Machine-learning estimates, not calculations

Calculations on HoAs (100) (Fm-3m)/DyNiSb (100) (F-43m) with ML-estimated r2SCAN+rVV10 (remark: this method failed a lab check: work of separation) yield a work of separation of 1.57 J/m².
Calculations on HoHg (110) (Pm-3m)/TbMg (111) (Pm-3m) with ML-estimated r2SCAN+rVV10 yield a work of separation of 2.14 J/m².
With ML-estimated r2SCAN+rVV10, we obtain for Tc (0001) (P6<sub>3</sub>/mmc)/ZnV<sub>2</sub>O<sub>6</sub> (10-1) (C2/m) (remark: this method failed a lab check: work of separation) a work of separation of 1.84 J/m².
Calculations on P63/mmc Re(10-10) on P21/c Pb2O3(10-1) with ML-estimated r2SCAN+rVV10 (remark: this method failed a lab check: work of separation) yield a work of separation of 3.54 J/m².
With ML-estimated r2SCAN+rVV10, we obtain for Ti (0001) on top of Ta<sub>2</sub>Si (112) (CuAl2 structure) (remark: this method has passed no lab check, and failed one on pairs that react) a work of separation of 4.65 J/m².
Calculations on Pm-3m AuZn(111) on Fm-3m NdTe(100) with ML-estimated r2SCAN+rVV10 yield a work of separation of 1.51 J/m².
Calculations on Fm-3m RbF(100) on Pa-3 FeS2(100) with ML-estimated r2SCAN+rVV10 yield a work of separation of 0.34 J/m².
Calculations on Fm-3m Ag(110) on R-3m Pt3Te4(0001) with ML-estimated r2SCAN+rVV10 yield a work of separation of 1.13 J/m².
Calculations on YCu<sub>5</sub> (11-21) (P6/mmm)/Mo<sub>3</sub>B<sub>2</sub> (110) (P4/mbm) with ML-estimated r2SCAN+rVV10 yield a work of separation of 4.03 J/m².
Calculations on YCu<sub>5</sub> (10-10) (P6/mmm)/HoAs (100) (Fm-3m) with ML-estimated r2SCAN+rVV10 yield a work of separation of 1.85 J/m².
With ML-estimated r2SCAN+rVV10, we obtain for WC (11-20) (P-6m2)/NbAu<sub>2</sub> (10-10) (P6/mmm) a work of separation of 4.94 J/m².
With ML-estimated r2SCAN+rVV10, we obtain for Ti<sub>3</sub>Al (0001) (P6<sub>3</sub>/mmc)/HfH<sub>2</sub> (101) (I4/mmm) a work of separation of 3.4 J/m².